Surrogate-model predictions

monoclinic HfO2 (P21/c), Na on Hf's site next to Ta on Hf's site / estimated HSE06 hybrid DFT (remark: shallow levels aren't counted) / transition level above valence band (+1/0) 0.67 eV